Values estimated by a neural network for real and hypothetical materials (not simulated directly).

Within ML-r²SCAN+rVV10, amorphous S55Ge21Te15Se9 (remark: a learned potential made the glass) is found to have a formation energy of -0.16 eV/atom.

C9H6Ge2OPu2 (space group P-1) was studied in ML-r²SCAN+rVV10, where its energy of formation equals -0.28 eV per atom.

Within ML-r²SCAN+rVV10, non-crystalline In0.53Ga0.4Zr0.07O1.535 (remark: a learned potential made the glass) is found to have a formation energy of -2.01 eV/atom.

Tl2SnTeO8 (space group Cmmm) was studied in ML-r2SCAN meta-GGA, where its mean electron mass equals 0.175 electron masses.